Machine-learning estimates, not calculations

When a Ti–Cu defect pair (Ti_Al–Cu_i) in α-Al2O3 [#167] is calculated with ML-DFT-HSE06, the complex binding energy (Ti_Al^• + Cu_i^••• → (Ti_Al–Cu_i)^••••, positive means attraction) is -1.2 eV.
When an O–Zn defect pair (O_i–Zn_i) in GaInO4Zn [#10] (ordered alloy phase) is calculated with ML-predicted DFT-HSE06, the complex binding energy (O_i′′ + Zn_i^•• → (O_i–Zn_i)^×, positive means attraction) is 2.49 eV.
When a La–N defect pair (La_Hf–N_i) in m-HfO2 is calculated with ML-DFT-HSE06, the complex binding energy (La_Hf^× + N_i^••• → (La_Hf–N_i)^•••, positive means attraction) is 0.79 eV.
When a Ge–N defect pair (Ge_In–N_i) in bixbyite In2O3 [#206] is calculated with ML-predicted DFT-HSE06, the complex binding energy (Fermi level at the host's own trapped hole's level, positive means attraction) is -0.51 eV.
We ran ML-predicted DFT-HSE06 on an Al–I defect pair (Al_W–I_S) in 2H-S2W [#194] and found that its complex binding energy (Al_W′ + I_S^• → (Al_W–I_S)^×, positive means attraction) is 0.85 eV.
We ran estimated DFT-HSE06 on a Cl–vacancy defect pair (Cl_N–V_Ga) in α-GaN and found that its complex binding energy (neutral pair from neutral constituents, positive means attraction) is 6.89 eV.
When an Al–Cr defect pair (Al_Sn–Cr_i) in rutile O2Sn is calculated with estimated DFT-HSE06, the complex binding energy (Al_Sn′ + Cr_i^••• → (Al_Sn–Cr_i)^••, positive means attraction) is 2.06 eV.
When an Al–P defect pair (Al_B–P_B) in h-BN is calculated with surrogate DFT-HSE06, the complex binding energy (Al_B^× + P_B^•• → (Al_B–P_B)^••, positive means attraction) is 0.33 eV.
When a Na–S defect pair (Na_Ga–S_As) in CuAu-type In0.5Ga0.5As (ordered alloy phase) is calculated with ML-predicted DFT-HSE06, the complex binding energy (Fermi energy at the valence band edge, positive means attraction) is 0.91 eV.
When Cl on C's site next to interstitial Be in 3C-SiC [F-43m] is calculated with ML-predicted DFT-HSE06, the complex binding energy (Cl_C^••• + Be_i^•• → (Cl_C–Be_i)^•••••, positive means attraction) is -2.43 eV.
We ran ML-DFT-HSE06 on a K–Cl defect pair (K_Ga–Cl_i) in zinc-blende GaSb [#216] and found that its complex binding energy (K_Ga′′ + Cl_i^• → (K_Ga–Cl_i)′, positive means attraction) is 0.85 eV.
We ran estimated DFT-HSE06 on an Ag–S defect pair (Ag_Ga–S_O) in monoclinic Ga2O3 and found that its complex binding energy (Ag_Ga′′ + S_O^× → (Ag_Ga–S_O)′′, positive means attraction) is 0.44 eV.